# Values estimated by a neural network for real and hypothetical materials (not simulated directly)

Zr13Cu2 (P-1), neutral Cu vacancy, Cu-rich
functional: ML-DFT-r2SCAN
formation energy: 1.4 eV